Zr on diamond(110) was studied in ML-r²SCAN with HSE06 band edges (remark: this method failed a lab check), where its barrier height ΦBn equals 4.37 eV. a film of CaPb3 on Ge(111) was studied in ML-r²SCAN with HSE06 band edges (remark: this method failed a lab check), where its barrier height ΦBn equals 0.48 eV. Within ML-r²SCAN with HSE06 band edges, LaS on AlGaN2(000-1) (remark: this method failed a lab check) is found to have a barrier height ΦBn of 2.25 eV. Within ML-r²SCAN with HSE06 band edges, LaIr2 on AlGaN2(000-1) (remark: this method failed a lab check) is found to have a barrier height ΦBn of 2.43 eV.